Surrogate-model predictions for materials that may not exist

Calculations on a dilute solid solution of phosphorus in Zr (zirconium) [P6_3/mmc] with ML-DFT-r2SCAN yield a solution energy relative to the elemental solute of -1.48 eV.
With ML-DFT-r2SCAN, we obtain for a Ti3Ni/SiO2 gate stack (remark: a learned potential made the glass; this method failed a lab check) an eWF of 3.74 eV.
With ML-r2SCAN with HSE06 band edges, we obtain for InP3 on Ge(110) (remark: this method failed a lab check) an electron barrier height of 0.49 eV.
With ML-DFT-HSE06, we obtain for GaSi2C4P [I-42m] a predicted electronic band gap of 2.48 eV.
Calculations on a single As ↔ Ga site swap in Ga4AsP3 [P-43m] (charge: 0) with ML-DFT-r2SCAN yield a formation energy of a close antisite pair of 2.90 eV.
With ML-DFT-HSE06, we obtain for AuSbS3 [Pbcm] a predicted electronic band gap of 0.96 eV.
Calculations on NaLiY2Cl8 [P2_1] with ML-DFT-r2SCAN yield a clamped-ion permittivity ε∞ computed with the r2SCAN functional of 2.82.
With ML-r2SCAN+rVV10 with HSE06 band edges, we obtain for a K_Ba center in Ba2GeSb4S10 [P4_2/mbc] (at the chemical potential limit most favorable to the defect) (remark: further charges may be stable) an E_form (EF at midgap) of -0.03 eV.
With ML-DFT-HSE06, we obtain for IrGa3P2 [P1] an optical permittivity ε_opt of 15.4.
With ML-DFT-r2SCAN, we obtain for a neutral V_O center in Ca3Rh2O7 [Ccce] (O-rich) a defect formation enthalpy ΔHf of 2.71 eV.
With ML-DFT-r2SCAN, we obtain for the (110) facet of Sr2CoAuN [P4/mmm] an E_vac − EF of 2.55 eV.
With ML-DFT-r2SCAN, we obtain for MnFe4Ga3 [I4/mmm] a ΔHf of -0.03 eV per atom.
With ML-r2SCAN+rVV10, we obtain for 1L PtSe2 in contact with Ti(0001) an unrelaxed separation energy per unit area of 3.93 J/m2.
Calculations on a V_Zn center in Hf7ZnPo3N8 [Pc] (at the chemical potential limit most favorable to the defect) with ML-r2SCAN with HSE06 band edges (remark: further charges may be stable) yield an E_form (EF at midgap) of 0.72 eV.
Calculations on a-Si19.7Ti13.7O66.7 with ML-DFT-r2SCAN (remark: a learned potential made the glass) yield a predicted electronic band gap taking tail states into account of 3.31 eV.
Calculations on CaMgIn5 [P4/mmm] with ML-DFT-PBEsol yield an intrinsic resistivity at 300 K of 15.6 μΩ cm.
With ML-r2SCAN+rVV10 with HSE06 band edges, we obtain for Sn on As's site in Mg7CdGe8As12P4 [P1] (remark: further charges may be stable) a (1+/0) CTL above the VBM of 0.20 eV.
Calculations on Ac2MgSiN4 [I-4] with ML-DFT-r2SCAN yield a ΔHf of -1.27 eV per atom.
Calculations on the (10-10) surface of Sr6AuGeBi [P-6] with ML-DFT-r2SCAN yield a surface energy per unit area of 0.51 J/m2.
With ML-DD-RSH-CAM, we obtain for interstitial Fe in CaFeO2 [I41/amd] (remark: further charges may be stable) a (1+/0) CTL above the VBM of 3.43 eV.
With ML-HSE06 + SOC, we obtain for an Al0.9375Ga0.0625P/In0.1875Al0.8125As0.4375P0.5625 heterostructure on a (001) Al0.3125Ga0.6875P substrate (remark: this method failed a lab check) an Ec(In0.1875Al0.8125As0.4375P0.5625) - Ec(Al0.9375Ga0.0625P) of 0.05 eV.
Calculations on PbTi7P7O24(SO4) [P1] with ML-r2SCAN+U yield a bulk modulus B0 of 91 GPa.
With ML-DFT-r2SCAN, we obtain for a neutral V_Ru center in Zr54Ru17 [Immm] (Ru-rich) a defect formation enthalpy ΔHf of 2.54 eV.
Calculations on a F_Se center in FeSe2 (iron diselenide) [Pnnm] with ML-DFT-HSE06 (remark: further charges may be stable) yield a (0/1-) CTL above the VBM of 1.03 eV.
With ML-DFT-r2SCAN, we obtain for a dilute solid solution of iridium in Ti (titanium) [Im-3m] a solution energy relative to the elemental solute of -2.08 eV.
With ML-r2SCAN+rVV10, we obtain for Ba2SiHfS6 [Fm-3m] an electron effective mass of 0.246 m₀.
Calculations on the (101) facet of YAlBi2 [I-42d] with ML-r2SCAN+rVV10 yield a surface energy per unit area of 0.66 J/m2.
With ML-DFT-r2SCAN, we obtain for a neutral V_Co center in Fe7Co [C2/m] (Co-rich) a defect formation enthalpy ΔHf of 2.48 eV.
With ML-r2SCAN+rVV10, we obtain for a-Si–Zr–K–O (14.1 at.% Si, 13.3 at.% Zr, 11.8 at.% K and 60.8 at.% O) (remark: a learned potential made the glass) a formation energy per atom (E_form) of -3.12 eV per atom.
Calculations on CrFePt6 [P4/mmm] with ML-r2SCAN+rVV10 yield a predicted electronic band gap of 0.00 eV.
With ML-r2SCAN+rVV10, we obtain for amorphous Si89N5H6 at 2.283 g/cm³ (remark: a learned potential made the glass) a formation energy per atom (E_form) of 0.19 eV per atom.
Calculations on Mg4ZnSe5 [Cmc2_1] with ML-r2SCAN+rVV10 yield an elastic shear modulus of 18.5 GPa.